formula & symmetry & theory & estimated band gap [eV] \\
\hline
ordered ZnTe₀.₅S₀.₅ & Cm & ML-r2SCAN+rVV10 & 1.6 \\